Compound & Space group & Functional & Remark & Result \\
\hline
La2CuN & Cmcm & ML-DFT (r2SCAN) & - & shear modulus G 28.6 GPa \\
a-Zr$_{0.65}$Si$_{0.35}$O$_{2}$ & - & ML-DFT (r2SCAN) & a learned potential made the glass & total dielectric constant (electronic + ionic) 14.5 \\
amorphous Si33Mo33Sr28Mg6 oxide & - & ML-r2SCAN+rVV10 & a learned potential made the glass & material density 4.09 g/cc \\
Cu$_{3}$Au(111) contact to molybdenum diselenide monolayer & - & ML-r2SCAN+rVV10 with HSE06 band edges & this method failed a lab check & Schottky barrier to the conduction band 0.63 eV \\